Machine-learning estimates, not calculations

We ran ML-predicted r2SCAN+rVV10 on P6/mmm CoSn(10-10) on Pmmn Cu3Sn(021) and found that its work of separation (WoS) is 2.78 J/m².

We ran ML-predicted r2SCAN+rVV10 on rhombohedral HgIn(11-20)/tetragonal MnF2(100) (remark: this method failed a lab check: work of separation) and found that its work of separation (WoS) is 0.45 J/m².

When a film of NiAl(110) on scheelite-structured BaWO4(001) is calculated with ML-predicted r2SCAN+rVV10 (remark: this method failed a lab check: a work of adhesion's change between two substrates), the interfacial cleavage energy is 0.58 J/m².

We ran ML-predicted r2SCAN+rVV10 on Fm-3m LaS(100) on Pm-3n Mo3Si(110) and found that its work of separation (WoS) is 2.53 J/m².

We ran ML-predicted r2SCAN+rVV10 on tetragonal Sn(100)/AlB2-type ThNi2(10-10) and found that its work of separation (WoS) is 2.75 J/m².

We ran ML-predicted r2SCAN+rVV10 on Fm-3m Co2MnSn(111) on Pm-3m ErMg(110) and found that its work of separation (WoS) is 3.64 J/m².

We ran ML-predicted r2SCAN+rVV10 on cubic Ni3Ge(100)/wolframite-type ZnWO4(110) (remark: this method failed a lab check: work of separation) and found that its work of separation (WoS) is 1.75 J/m².

We ran ML-predicted r2SCAN+rVV10 on tetragonal W2B(001)/face-centered cubic Au(111) and found that its work of separation (WoS) is 3.9 J/m².

When rhombohedral BiFeO3(11-20)/ilmenite-type CaSnO3(10-14) is calculated with ML-predicted r2SCAN+rVV10, the work of separation (WoS) is 1.87 J/m².

When cubic HfN(100)/ε-GaSe(0001) is calculated with ML-predicted r2SCAN+rVV10 (remark: this method failed a lab check: work of separation), the work of separation (WoS) is 1.02 J/m².

When a film of Al3Sc(111) on caesium chloride-structured RuSi(110) is calculated with ML-predicted r2SCAN+rVV10 (remark: this method has passed no lab check, and failed one on pairs that react), the interfacial cleavage energy is 2.98 J/m².

When a film of NiAl(110) on Ti-terminated 211 MAX-structured Ti2GaC(0001) is calculated with ML-predicted r2SCAN+rVV10 (remark: this method has passed no lab check, and failed one on pairs that react), the interfacial cleavage energy is 4.21 J/m².